SnW2B2 in I4/mmm, No. 139, (001) facet / ML-RPBE / adsorption energy of O by RPBE: 0.69 eV
HoUIr2 in P4mm, (201) surface / ML-RPBE / adsorption energy of OH by RPBE: -1.55 eV
MgAgZn2 in Pmmn, No. 59, (001) facet / an ML model of the study of adsorption in HSE06 (starting from r2SCAN's structures) / adsorption energy of CO by HSE06: -0.21 eV
V6W5Ir in Immm, No. 71, (103) facet / ML-r2SCAN meta-GGA / adsorption energy of H2O by r2SCAN: -0.85 eV
AgAlP2S6 in C2, No. 5, (001) facet / an ML model of the study of adsorption in HSE06+D4 (starting from r2SCAN+rVV10's structures) / adsorption energy of CO by HSE06+D4: -0.26 eV
V3Ni20Al6 in Fm-3m, No. 225, (111) facet / ML-r2SCAN meta-GGA / adsorption energy of O by r2SCAN: -1.03 eV
Ti2C in P42/mnm, No. 136, (100) facet / an ML model of the study of adsorption in HSE06 (starting from r2SCAN's structures) / adsorption energy of CO by HSE06: -3.43 eV
LiCa2IrO6 in P21/c, No. 14, (100) facet / ML-r2SCAN meta-GGA / adsorption energy of H2O by r2SCAN: -0.90 eV
Pb3Cr24CeTe12Se12S4 in Cm, No. 8, (001) facet / ML-RPBE / adsorption energy of OH by RPBE: -0.11 eV
YTiZn4 in P-1, (111) surface / an ML model of the study of adsorption in HSE06 (starting from r2SCAN's structures) / adsorption energy of CO by HSE06: -1.87 eV
LaGdAl2B4O12 in Ibam, No. 72, (010) facet / ML-r2SCAN meta-GGA / adsorption energy of O by r2SCAN: 2.85 eV
Mg5Pd3 in P4/mmm, No. 123, (201) facet / ML-r2SCAN meta-GGA / adsorption energy of F by r2SCAN: -2.33 eV
Ba8Zr3Sb4O24 in Pm-3m, No. 221, (111) facet / ML-RPBE / adsorption energy of O by RPBE: 1.79 eV
Sc3Al3C in Fd-3m, (100) surface / ML-RPBE / adsorption energy of H by RPBE: -0.81 eV
Sc5SbTe4 in I4/mmm, No. 139, (001) facet / ML-RPBE / adsorption energy of O by RPBE: -0.59 eV
Zr6AlInRh in P1, No. 1, (10-1) facet / an ML model of the study of adsorption in HSE06+D4 (starting from r2SCAN+rVV10's structures) / adsorption energy of CO by HSE06+D4: -3.28 eV